Machine-learning estimates, not calculations

theta-Al2O3, extra N atom between lattice sites immediately neighbouring Hf on the Al sublattice | surrogate HSE06 (remark: shallow levels aren't counted) | -1/-2 transition level relative to the CBM (downward) 0.32 eV
alpha-quartz SiO2 (P3221), Be on the Si sublattice and substitutional Li on the Si site on neighbouring sites | surrogate HSE06 (remark: shallow levels aren't counted) | E_C − ε(-3/-4) 2.94 eV
β-Ga2O3, complex of the C-on-O substitution and Ge on the Ga sublattice at nearest-neighbour separation | estimated HSE06 (remark: shallow levels aren't counted) | distance of the 0/-1 level below the conduction band 0.92 eV